Ti6Co9Ni6Ge10Mo4 in P312
functional: ML-r²SCAN
energy of formation including the spin-orbit interaction: -0.39 eV atom⁻¹

Nb2FeRuC3 in Cm, #8
functional: ML-r²SCAN
energy of formation including the spin-orbit interaction: -0.22 eV atom⁻¹